In0.3125Al0.5625Ga0.125P/Al0.4375Ga0.5625As0.5P0.5 on GaAs(001) | ML-HSE06 + spin-orbit coupling (remark: this method failed a lab check) | valence-band edge of In0.3125Al0.5625Ga0.125P above that of Al0.4375Ga0.5625As0.5P0.5: -0.35 eV